Surrogate-model predictions

C [Fd-3m], Cu at a site normally held by C in the first coordination shell of a single Ni interstitial | surrogate HSE06 | pair binding energy for a Fermi level at the valence band's top: 2.55 eV
zinc-blende AlAs [F-43m], single P atom replacing Al and C on the As sublattice side by side | surrogate HSE06 | complex binding energy for total charge 0: 0.64 eV
monoclinic HfO2, Na on Hf's site next to interstitial Li | surrogate HSE06 | energy released by the reaction Na_Hf(-3) + Li_i(+1) → Na_Hf–Li_i(-2): 1.47 eV
monoclinic ZrO2 [P21/c], Ba_Zr-Ti_Zr complex | ML-estimated HSE06 | complex binding energy with E_F at the host's own trapped hole's level: 0.05 eV
2H-WSe2, interstitial H next to interstitial Mn | ML-HSE06 | binding energy (positive if they attract) (H_i(+1) + Mn_i(+1) → H_i–Mn_i(+2)): 0.18 eV
wurtzite GaN [P63mc], Ge-on-Ga substitution and one Mn atom in place of a host Ga atom side by side | ML-predicted HSE06 | binding energy (positive if they attract) (Ge_Ga(+1) + Mn_Ga(+1) → Ge_Ga–Mn_Ga(+2)): -0.35 eV
zinc-blende GaAs, one Cl atom in an interstitial position in the first coordination shell of the P_Ga substitutional defect | ML-predicted HSE06 | binding energy for all-neutral constituents: 1.2 eV
rutile GeO2 [P42/mnm], Be_Ge substitution next to Sn in place of one Ge atom | ML-HSE06 | binding energy (positive if they attract) (between neutral defects): 0.29 eV
HfZrO4 [Pc], Mg on Hf's site next to Ti on Zr's site, an ordered alloy | ML-predicted HSE06 | binding energy of the -4 complex: -0.53 eV
CuAu-I ordered InGaAs2, Li_In-P_As pair, an ordered alloy | surrogate HSE06 | equilibrium binding energy at the valence band's top: 0.28 eV
α-quartz SiO2, Ga substituting for Si next to Sn substituting for Si | estimated HSE06 | charge-neutral pair binding energy: 0.15 eV
rutile SnO2 [P42/mnm], Fe on Sn's site next to Mg on Sn's site | ML-estimated HSE06 | binding energy (positive if they attract) (Fe_Sn(+1) + Mg_Sn(0) → Fe_Sn–Mg_Sn(+1)): 0.84 eV
zinc-blende CdTe, Cl substituting for Te paired with Mo substituting for Cd | ML-predicted HSE06 | binding energy of the +2 complex: -0.13 eV
β-Ga2O3, 1NN complex of Mo at a site normally held by Ga with Cu at a site normally held by Ga | ML-HSE06 | pair binding energy at total charge +2: 0.95 eV
B4 ZnO, nearest-neighbour pair of the Na interstitial and an interstitial Na atom | ML-HSE06 | binding energy for E_F pinned at mid-gap: -0.33 eV
ZrSiO4 [I41/amd], single Cr interstitial adjacent to Li at a site normally held by Si | estimated HSE06 | energy gain upon Li_Si(-3) + Cr_i(+1) → Li_Si–Cr_i(-2): 2.2 eV
2H-MoS2, Mg in place of one Mo atom next to substitutional Ta on the Mo sublattice | estimated HSE06 | binding energy (attraction positive) for Mg_Mo(-3) + Ta_Mo(-1) → Mg_Mo–Ta_Mo(-4): -1.3 eV
α-Ge, substitutional N on the Ge sublattice next to interstitial Mn | ML-estimated HSE06 | complex binding energy, N_Ge(-1) + Mn_i(+1) → N_Ge–Mn_i(0): 1.84 eV
crystalline InGaZnO4, with Ga and Zn ordered in rows, Se_O substitution beside lithium at a gallium site | ML-HSE06 | charge-neutral pair binding energy: 2.52 eV
4H-SiC [P63mc], nearest-neighbour configuration of one Si atom in place of a host C atom and the Te-on-C substitution | ML-estimated HSE06 | Fermi-level-dependent binding energy at mid-gap: -0.02 eV
zinc-blende SiGe, Bi on Si's site next to interstitial F, an ordered alloy | surrogate HSE06 | stabilization energy of the pair in Bi_Si(+1) + F_i(-1) → Bi_Si–F_i(0): 0.58 eV
zinc-blende InP, Ga_In-Sn_In pair | ML-HSE06 | association energy for Ga_In(0) + Sn_In(+1) → Ga_In–Sn_In(+1): 0 eV
cubic Y2O3, Zn occupying one Y site adjacent to a single Nb atom replacing Y | estimated HSE06 | complex binding energy with E_F at the conduction band's bottom: 0.48 eV
bulk hexagonal BN, C on B's site next to Sr on B's site | ML-predicted HSE06 | binding energy for C_B(0) + Sr_B(-1) → C_B–Sr_B(-1): 1.22 eV